Predictions of a model fitted to DFT for materials that may not exist (not simulated directly)

Compound & Symmetry & Case & Method & Remark & Result \\
\hline
CdBe$_3$S$_4$ & I-42m & nitrogen-for-sulfur substitution (NS) & an ML model of the study of a defect (r²SCAN+rVV10, against HSE06's band edges, with one trapped carrier's self-interaction removed) & further charges may be stable & ΔE$_f$ of the defect at midgap under optimal growth conditions for its formation 1.61 eV \\
Pt host with Ba solute at T = 450 K & - & - & ML-DFT (r2SCAN) & - & ΔG$_{seg}$ (bulk → GB) -2.00 eV \\
W host with O solute at T = 550 K & - & - & ML-DFT (r2SCAN) & - & ΔG$_{seg}$ (bulk → GB) -3.16 eV \\
SrZrO3/SrGeO3 on Ca0.5Pb0.5Zr0.5Ge0.5O3(001) & - & - & an ML model of a dielectric-dependent hybrid + spin-orbit coupling & this method failed a lab check & valence band offset E$_v$(first layer) − E$_v$(second layer) -0.54 eV \\
Sb in W at 700 K & - & - & ML-DFT (r2SCAN) & - & ΔG$_{seg}$ (bulk → GB) -1.83 eV \\
In0.1875Ga0.8125N/In0.375Ga0.625N on AlN(0001) & - & - & ML-HSE06 + spin-orbit coupling & this method failed a lab check & conduction band offset E$_c$(second layer) − E$_c$(first layer) -0.42 eV \\
Sc$_2$FeAl & P4/mmm & - & ML-DFT (r2SCAN) & - & ΔE$_f$ -0.24 eV/atom \\
34.1Nb$_2$O$_5$–48.5SiO$_2$–17.4P$_2$O$_5$ glass (mol%) & - & - & ML-r²SCAN+rVV10 & a learned potential made the glass & formation energy -2.73 eV/atom \\
Mg2Hg2TeSe3 & C2 & - & ML-HSEsol & - & low-frequency dielectric constant 11.7 \\
rhombohedral NiTiO$_3$(0001) covered by tetragonal Na$_2$HgO$_2$(001) & - & - & ML-r²SCAN+rVV10 with HSE06 band edges & - & valence band offset E$_v$(film) − E$_v$(substrate) 0.15 eV \\
NaTaSiS5 & C2/c & (100) surface & ML-DFT (r2SCAN) & - & ionisation energy 6.20 eV \\
Tm$_2$Ca$_3$LaCu$_2$Zn$_4$Si$_6$ (100) & P-43m & - & ML-DFT (r2SCAN) & - & surface energy 1.16 J/m² \\
Zn(0001)/single-layer BiOCl & - & - & ML-r²SCAN+rVV10 & - & unrelaxed work of adhesion 0.28 J/m² \\
ordered CaSb$_{0.5}$As$_{1.5}$ & C2/m & - & ML-DFT (r2SCAN) & - & compression modulus 52 GPa \\
Pbcn FeAl3Si2(001) on F-43m CdSe(111)A, fit 3 & - & - & ML-r²SCAN+rVV10 with HSE06 band edges & this method failed a lab check & electron injection barrier -0.15 eV \\
strontium cobaltite (SrCoO$_3$) & C2/m & - & ML-DFT (r2SCAN) & - & low-frequency dielectric constant 19.0 \\